# Approximate values from a learned model for known or invented materials

formula  functional  result
film of SrZn$_{2}$As$_{2}$ (0001) on NiTiO$_{3}$ (0001)  ML-r2SCAN+rVV10 with HSE06 band edges  valence band offset of SrZn$_{2}$As$_{2}$ with respect to NiTiO$_{3}$ 2.7 eV
P21/c Bi2O3(10-1) on Cmc21 Rb2S3(110), fit 2  ML-r2SCAN+rVV10 with HSE06 band edges  valence band offset of Bi$_{2}$O$_{3}$ with respect to Rb$_{2}$S$_{3}$ -0.9 eV